crystal, method, remark, work per unit area to separate the interface into two free surfaces [J m⁻²]
cubic PbSe(100) grown on orthorhombic BaI2(100), ML-r2SCAN+rVV10, this method failed a lab check, 0.26
rhombohedral Bi(0001) grown on orthorhombic perovskite NaMgF3(101), ML-r2SCAN+rVV10, this method failed a lab check, 0.26
cubic MgAg(100) grown on cubic CdSe(110), ML-r2SCAN+rVV10, this method failed a lab check, 1.10
half-Heusler YNiSb(100) grown on cubic CaS(100), ML-r2SCAN+rVV10, this method failed a lab check, 1.11
rutile-type RuO2(100) grown on orthorhombic Gd3NbO7(010), ML-r2SCAN+rVV10, this method failed a lab check, 1.29
tetragonal CuAl2(110) grown on hexagonal InGaO3(0001), ML-r2SCAN+rVV10, this method failed a lab check, 2.22
Fm-3m Al(111) on Fm-3m HgF2(100), ML-r2SCAN+rVV10, this method failed a lab check, 4.05
rhombohedral Sr3P2O8(0001) grown on trigonal SrMg2Bi2(0001), ML-r2SCAN+rVV10, this method failed a lab check, 0.78
"Pm-3m MgAu(100) on I-42d ZnGeAs2(101), fit 2", ML-r2SCAN+rVV10, this method failed a lab check, 1.40
cubic LuMg(110) grown on cubic ZnS(100), ML-r2SCAN+rVV10, this method failed a lab check, 2.40
cubic ZnTe(111)B grown on trigonal Nd2O2Se(0001), ML-r2SCAN+rVV10, this method failed a lab check, 0.77
cubic VN(100) grown on monoclinic Co2Al9(101), ML-r2SCAN+rVV10, this method failed a lab check, 2.09
"P-6m2 WC(10-10) on Immm K2PtS2(013), fit 2", ML-r2SCAN+rVV10, this method failed a lab check, 0.93
tetragonal BaSrTi2O6(100) [perovskite (110)] grown on half-Heusler YPtSb(110), ML-r2SCAN+rVV10, this method failed a lab check, 1.37
trigonal Ni2In3(0001) grown on cubic CaSe(100), ML-r2SCAN+rVV10, this method failed a lab check, 0.69
tetragonal SrMoO4(112) grown on low-BaSi2O5(100), ML-r2SCAN+rVV10, this method failed a lab check, 0.58
I4/mmm NbGa3(001) on Ia-3 Gd2O3(110), ML-r2SCAN+rVV10, this method failed a lab check, 1.29
NiAs-type RhTe(10-11) grown on SiO2(101) [P4_12_12], ML-r2SCAN+rVV10, this method failed a lab check, 1.38
3C-Ag(111) grown on tetragonal Sr2TiO4(001), ML-r2SCAN+rVV10, this method failed a lab check, 0.72
trigonal TiSe2(0001) grown on cubic NaBr(100), ML-r2SCAN+rVV10, this method failed a lab check, 0.23
"cubic SrTl(110) grown on fcc Cu(100), coincidence cell 4", ML-r2SCAN+rVV10, this method failed a lab check, 2.01
TaN(10-10) [P-6m2] grown on β-BiF3(100), ML-r2SCAN+rVV10, this method failed a lab check, 0.70
tetragonal CuAl2(110) grown on orthorhombic Ni2Si(100), ML-r2SCAN+rVV10, this method failed a lab check, 3.76
cubic BaZrO3(100) grown on spinel MgSc2S4(100), ML-r2SCAN+rVV10, this method failed a lab check, 1.08
cubic Co2MnSi(111) grown on D03-ordered Fe3Al(110), ML-r2SCAN+rVV10, this method failed a lab check, 4.56
orthorhombic RbO(011) grown on rhombohedral NaInSe2(10-14), ML-r2SCAN+rVV10, this method failed a lab check, 0.26
trigonal PtS2(0001) grown on monoclinic HfS3(001), ML-r2SCAN+rVV10, this method failed a lab check, 0.29
"Pnma SrGd2O4(001) on P-3m1 MgBr2(0001), fit 2", ML-r2SCAN+rVV10, this method failed a lab check, 0.27
Fm-3m VH2(111) on Cmcm AgCuS(001), ML-r2SCAN+rVV10, this method failed a lab check, 1.28
orthorhombic Ni3B(001) grown on cubic ZrO2(111), ML-r2SCAN+rVV10, this method failed a lab check, 1.69
Im-3m Cr(100) on F-43m AgI(110), ML-r2SCAN+rVV10, this method failed a lab check, 1.19
cubic RbBr(110) grown on chalcopyrite CaGeN2(110), ML-r2SCAN+rVV10, this method failed a lab check, 0.45